Estimates, from a fitted model

For each compound: ML-estimated band gap [eV]; ML-estimated Debye temperature [kelvins]; ML-estimated energy of formation [eV atom⁻¹]; ML-estimated ε_∞
OsSi4 = 0.58, 502, -0.27, 17.2
Sr2HoSbO6 (I4/m) = 4.20, 454, -3.0, 3.65
Ba2Sb2S3O2 = 2.40, 214, -1.7, 6.2
Ce0.9Nd0.1O1.9 = 3.19, 447, -3.8, 5.4
RbSb(SO4)2 = 4.62, 255, -1.7, 2.88
Cs1.2Rb1.8AlAs2 = 1.39, 147, -0.67, 5.5
Sb2S0.8Se2.2 = 1.25, 183, -0.26, 14.7
CsK2Bi0.85Br0.15Cl6 (C2/c) = 3.09, 154, -1.7, 2.95
Sc2Ba0.85Ca0.15S4 = 2.31, 350, -2.3, 6.2
Dy4TiSe3.76S0.24O4 = 0.32, 281, -2.9, 7.1
In4Bi3O10 = 2.55, 330, -1.6, 5.2
RbCr2CuAg5Te7 = 0.51, 134, -0.30, 9.6
S21Sb8Sr9 = 1.92, 236, -1.3, 6.8
RbEuTe3O8 = 2.37, 241, -1.8, 3.90
Cs2SnO2 = 2.76, 160, -1.6, 3.90
Ni0.98Zn0.02O = 3.83, 593, -1.3, 5.3
AsFe2Se4 (Pnma) = 0.69, 210, -0.32, 10.9
Eu4Ti(SeO)4 = 0.85, 260, -2.7, 8.0
Ca2Cu0.75Zn0.25O3 = 2.01, 489, -2.5, 4.50
IOSm = 4.35, 202, -3.0, 4.63
AgHg1.92Cd0.08AlSe4 (I-42m) = 0.99, 166, -0.47, 7.9
Ag2PdI6 = 0.98, 114, -0.23, 8.3
RbIn5Se6 = 1.63, 163, -0.73, 7.0
KBiSO = 1.70, 200, -1.2, 5.7